Estimates for ideal, clean interfaces

formula & method & remark & work of interfacial separation [J m⁻²] \\
\hline
I41md NbP(101) on P-1 In4Sn3O12(100) & ML-r2SCAN+rVV10 & this method failed a lab check: work of separation & 2.07 \\
Sr$_2$PdO$_3$(001)/cubic CdS(110) interface & ML-r2SCAN+rVV10 & - & 0.73 \\
Ir(111)/ScAlO$_3$(001) interface & ML-r2SCAN+rVV10 & this method failed a lab check: work of separation & 1.75 \\
V$_2$AlC(0001)/Ca$_4$P$_2$O(001) interface & ML-r2SCAN+rVV10 & this method failed a lab check: work of separation & 1.59 \\
VS$_4$(11-1)/TiS$_2$(0001) interface & ML-r2SCAN+rVV10 & - & 0.31 \\
Ta$_3$N$_5$(001)/CuAlS$_2$(110) interface & ML-r2SCAN+rVV10 & - & 1.63 \\
Sn(110)/CuRhO$_2$(10-14) interface & ML-r2SCAN+rVV10 & this method failed a lab check: work of separation & 2.18 \\
hexagonal CdS(10-10) on top of cubic K2PtCl6(100) & ML-r2SCAN+rVV10 & - & 0.31 \\